# Approximate values from a learned model for known or invented materials

According to ML-DFT (r2SCAN), Rh$_{4}$La$_{2}$Sb$_{3}$ (space group Cmce, no. 64) has a plasma frequency of 2.37 eV.
At the ML-DFT (r2SCAN) level, ScCoP (space group P21/m) shows a plasma frequency of 1.94 eV.
According to ML-DFT (r2SCAN), Ir$_{5}$Ce$_{2}$B$_{2}$ (space group Pm, no. 6) has a plasma frequency of 1.72 eV.
According to ML-r2SCAN+U, FeCa$_{2}$O$_{4}$ (space group I4$_{1}$/acd, no. 142) has a plasma frequency of 2.14 eV.
At the ML-DFT (r2SCAN) level, AgCoFe$_{5}$Ga$_{6}$Ti (space group P3m1, no. 156) shows a plasma frequency of 3.16 eV.
According to ML-DFT (r2SCAN), Ta2FeRu (space group Fm-3m) has a plasma frequency of 4.22 eV.
At the ML-DFT (r2SCAN) level, Cu$_{2}$In$_{3}$Nb$_{4}$Ti$_{6}$Zr (space group P6$_{3}$/mmc, no. 194) shows a plasma frequency of 2.02 eV.
According to an ML model of the bands' velocities (r2SCAN, with PBEsol's spin-orbit correction), Ti11Pd6Ru2W (space group P63/mmc) has a plasma energy in r2SCAN of 2.15 eV.
At the ML-DFT (r2SCAN) level, Pd$_{4}$Ag$_{18}$Al$_{12}$Ba$_{9}$ (space group I$\bar{4}$3m, no. 217) shows a plasma frequency of 2.33 eV.
According to ML-DFT (r2SCAN), MoTlS$_{2}$ (space group P6$_{3}$/mmc, no. 194) has a plasma frequency of 3.73 eV.
According to ML-DFT (r2SCAN), NiBa$_{4}$Li (space group F$\bar{4}$3m, no. 216) has a plasma frequency of 1.65 eV.
According to ML-r2SCAN+rVV10, Er$_{8}$Si$_{3}$Te$_{3}$N (space group R$\bar{3}$m, no. 166) has a plasma frequency of 2.27 eV.
According to ML-DFT (r2SCAN), Rh$_{4}$CoY$_{2}$ (space group Amm2, no. 38) has a plasma frequency of 3.00 eV.
According to ML-DFT (r2SCAN), Au$_{3}$Ga$_{5}$Al$_{6}$Nb$_{2}$Zr$_{3}$ (space group Fm$\bar{3}$m, no. 225) has a plasma frequency of 2.34 eV.
According to ML-DFT (r2SCAN), GaZn$_{4}$Ba$_{2}$ (space group P2$_{1}$/m, no. 11) has a plasma frequency of 2.77 eV.
At the ML-DFT (r2SCAN) level, Ti2Br2Ga3 (space group Cmcm) shows a plasma frequency of 2.24 eV.
At the ML-DFT (r2SCAN) level, PdPtBe2 (space group Fm-3m) shows a plasma frequency of 7.51 eV.
According to ML-DFT (r2SCAN), Ga$_{2}$PdIrTi$_{2}$ (space group P$\bar{6}$m2, no. 187) has a plasma frequency of 3.64 eV.
According to ML-DFT (r2SCAN), Ga$_{3}$In$_{3}$Sc$_{5}$Sr$_{8}$ (space group Imm2, no. 44) has a plasma frequency of 1.29 eV.
At the ML-DFT (r2SCAN) level, Pd$_{5}$Tm$_{2}$Ho (space group Cmcm, no. 63) shows a plasma frequency of 3.50 eV.
At the ML model of the bands' velocities (r2SCAN, with PBEsol's spin-orbit correction) level, InNiSc (space group P$\bar{6}$2m, no. 189) shows a plasma energy in r2SCAN of 3.50 eV.
According to ML-DFT (r2SCAN), Ca7VGa2Si14Pt16 (space group Fmm2) has a plasma frequency of 2.54 eV.
According to ML-DFT (r2SCAN), Ni$_{9}$Mg$_{5}$P$_{7}$ (space group P$\bar{6}$, no. 174) has a plasma frequency of 2.22 eV.
At the ML-DFT (r2SCAN) level, Pt$_{2}$PdZn$_{4}$ (space group R$\bar{3}$m, no. 166) shows a plasma frequency of 6.12 eV.